Learned estimates of DFT results for materials that may not exist.

With an ML model of a dielectric-dependent hybrid + SOC, we obtain for CaSn0.75Ge0.25O3/PbTi0.25Ge0.75O3 on SrTiO3(001) (remark: this method failed a lab check) an electron barrier from CaSn₀.₇₅Ge₀.₂₅O₃ into PbTi₀.₂₅Ge₀.₇₅O₃ of -0.64 eV.